Values estimated by a neural network for known or invented materials:

Calculations on SnO monolayer supported on AuAl2(111) with ML-r2SCAN+rVV10 yield an unrelaxed interfacial cleavage energy of 0.8 J m-2.
Calculations on Bi2Te3 monolayer supported on Bi(01-12) with ML-r2SCAN+rVV10 yield an unrelaxed interfacial cleavage energy of 0.3 J m-2.
Calculations on monolayer PbI2 on Y(0001) with ML-r2SCAN+rVV10 yield an unrelaxed interfacial cleavage energy of 3.1 J m-2.
Calculations on PdS2 monolayer supported on W(110) with ML-r2SCAN+rVV10 yield an unrelaxed interfacial cleavage energy of 4.9 J m-2.